Approximate values: calculated results with some random noise added.

In the case of Ga for Si in plane 3 (site 4, with 4 Si as neighbours) at a contact of amorphous Co0.50Si0.50 on Si, sample 3, the electron Schottky barrier shift Δφ_Bn from approximate r2SCAN (VASP, relaxed) is 0.5 eV.
The approximate r2SCAN (VASP, relaxed, k points: 4) result for the electron Schottky barrier shift Δφ_Bn of the As impurity occupying Si site 10 in the amorphous Ti0.50Si0.50 contact film on Si (sample 6, neighbouring atoms: 4 Ti and 4 Si) is about 0.0 eV.
Within approximate r2SCAN (VASP, relaxed), the electron Schottky barrier shift Δφ_Bn for the a-Ti0.50Si0.50/Si interface (sample 12) with C in a cavity of the amorphous film (site 1, no adjacent atoms) comes to about -0.2 eV.
The approximate r2SCAN (VASP, relaxed) electron Schottky barrier shift Δφ_Bn for As replacing Ge at site 1 of an amorphous Ti0.50(Si,Ge)0.50 film in contact with Si0.5Ge0.5 (sample 16, coordination: 3 Ti, 1 Ge, 1 Si) is -0.17 eV.
Approximate HSE06+SOC puts the electron Schottky barrier shift Δφ_Bn for an atom of selenium inserted among 2 Hf and 5 Si neighbours in a void of the amorphous Hf0.50Si0.50 contact film on Si (sample no. 4, site no. 3) at 0.1 eV.
We consider an atom of sulfur inserted among 1 Ti and 4 Si neighbours in a void of the amorphous Ti0.50Si0.50 contact film on Si (sample no. 1, site no. 2), for which the approximate r2SCAN (VASP, relaxed, cutoff ev: 450, datasets: semicore) electron Schottky barrier shift Δφ_Bn is 0.0 eV.
The approximate r2SCAN (Ansatz, on VASP's structure, spin orbit: False) number for the electron Schottky barrier shift Δφ_Bn of the In-doped a-Ti0.33Si0.67/Si contact (sample 2, dopant on Si site 1 in plane 2, with 4 Si neighbors) is 0.13 eV.
We consider the S-doped a-Ti0.50Si0.50/Si contact (sample 14, dopant on Si site 1 in plane 2, with 4 Si neighbors), for which the approximate HSE06+SOC electron Schottky barrier shift Δφ_Bn is 0.06 eV.
Modelling P replacing Ge at site 6 of an amorphous Ti0.50(Si,Ge)0.50 film in contact with Si0.5Ge0.5 (sample 4, coordination: 7 Ti, 1 Ge, 1 Si) with approximate r2SCAN (VASP, unrelaxed), one finds that the electron Schottky barrier shift Δφ_Bn is about 0.10 eV.
